Estimated by a model fitted to DFT

Pbcn V2C(110) on Fm-3m ZrC(100) | ML-predicted r2SCAN+rVV10 | work of separation 3.4 J/m^2
Mg(0001) on Ni2B(112) (CuAl2 structure) | ML-predicted r2SCAN+rVV10 (remark: this method has passed no lab check, and failed one on pairs that react) | work of separation 3 J/m^2
chalcopyrite CaGeN$_2$(001)/cubic perovskite SrMnO$_3$(100) junction | ML-predicted r2SCAN+rVV10 | work of separation 3.2 J/m^2
A15 W(110)/trigonal BeF$_2$(10$\bar{1}$0) junction | ML-predicted r2SCAN+rVV10 (remark: this method failed a lab check: work of separation) | work of separation 1 J/m^2